Estimates from a network trained on simulations for real and hypothetical materials (not simulated directly)

[ML-r²SCAN+rVV10] NiZn2 [P-3m1, no. 164], (0001) facet: work function φ = 4.45 eV
[ML-r²SCAN+rVV10] single-layer PdS2 on a TiS2 electrode: unrelaxed work of separation W_sep = 0.27 J/m^2
[ML-r²SCAN] Ir4PtAl5 [P4/mmm, no. 123]: E_f = -1.03 eV per atom
[ML-r²SCAN with HSE06 band edges] PaTa3In4S4O12 [P2/c, no. 13], In antisite on the Ta site, in the growth that favours it most (remark: further charges may be stable): defect formation energy with EF halfway between the VBM and CBM = 1.79 eV
[ML-HSE] gehlenite (Ca2Al2SiO7): predicted electronic band gap = 6.20 eV
[ML-r²SCAN+rVV10] Sr2Ca2Mn3Sn3S16 [R-3, no. 148] (remark: without LO-TO splitting): top zone-centre optical mode = 387 1/cm
[ML-HSE] MgSeO4 [Cmcm, no. 63], N on the O site (remark: further charges may be stable): acceptor ionization energy (0/−1) = 2.90 eV
[ML-r²SCAN] NaAg3H4 [Pmmm, no. 47], neutral H-site vacancy, H-rich: formation energy = 0.14 eV
[ML-r²SCAN] amorphous In13Ge9Sb15Se63 (remark: a learned potential made the glass): dielectric constant κ (static) = 18.5
[ML-r²SCAN] Hg3Sn2 [P-3m1, no. 164], (20-21) facet: surface energy γ = 0.31 J/m^2
[ML-HSE] Ca2Si2Sb3P [C2, no. 5], Cr on the Sb site (remark: further charges may be stable): (+1/0) CTL above the VBM = 0.01 eV
[ML-r²SCAN+rVV10] glassy S31Ge42Te21Se6 (remark: a learned potential made the glass): density = 4.29 g/cc
[ML-RPBE] RhLa3NbIn3 [R-3m], (11-20) surface: RPBE adsorption energy of H = -0.67 eV
[ML-r²SCAN] Y6ZrSc3Bi2O3 [Pm, no. 6] (remark: without LO-TO splitting): top zone-centre optical mode = 402 1/cm
[ML-HSE06, on the structure from r²SCAN+U] Si3O5 [Cc, no. 9]: ion-clamped dielectric constant = 2.48
[ML-HSE] Y4SnTe2S [Imma, no. 74]: predicted electronic band gap = 0.00 eV